Machine-learning estimates (not first-principles results)

formula & theory & remark & result \\
\hline
CaSn0.5Ge0.5O3/LaScO3 heterojunction, strained to NaSbO3 (001) & an ML model of a dielectric-dependent hybrid with spin–orbit coupling & this method failed a lab check & VBO (CaSn0.5Ge0.5O3 − LaScO3) -0.82 eV \\
NaTa0.25Sb0.75O3/LaAl0.75Sc0.25O3 on SrTiO3(001) & an ML model of a dielectric-dependent hybrid with spin–orbit coupling & this method failed a lab check & VBO (NaTa0.25Sb0.75O3 − LaAl0.75Sc0.25O3) -0.69 eV \\
La0.5Y0.5ScO3/AgTaO3 heterojunction, strained to K0.5Ag0.5TaO3 (001) & an ML model of a dielectric-dependent hybrid with spin–orbit coupling & this method failed a lab check & VBO (La0.5Y0.5ScO3 − AgTaO3) -0.63 eV \\
Sr0.5Pb0.5GeO3/NaSbO3 heterojunction, strained to La0.5Y0.5ScO3 (001) & an ML model of a dielectric-dependent hybrid with spin–orbit coupling & this method failed a lab check & VBO (Sr0.5Pb0.5GeO3 − NaSbO3) 1.40 eV \\
NaSbO3/KTaO3 heterojunction, strained to K0.5Na0.5NbO3 (001) & an ML model of a dielectric-dependent hybrid with spin–orbit coupling & this method failed a lab check & VBO (NaSbO3 − KTaO3) -0.41 eV \\
Sr0.5Pb0.5TiO3/AgTaO3 heterojunction, strained to SrTiO3 (001) & an ML model of a dielectric-dependent hybrid with spin–orbit coupling & this method failed a lab check & VBO (Sr0.5Pb0.5TiO3 − AgTaO3) 0.56 eV \\
KTaO3/BaZrO3 heterojunction, strained to LaScO3 (001) & an ML model of a dielectric-dependent hybrid with spin–orbit coupling & this method failed a lab check & VBO (KTaO3 − BaZrO3) 0.28 eV \\
CaSnO3/YGa0.75Lu0.25O3 heterojunction, strained to BaTiO3 (001) & an ML model of a dielectric-dependent hybrid with spin–orbit coupling & this method failed a lab check & VBO (CaSnO3 − YGa0.75Lu0.25O3) -0.93 eV \\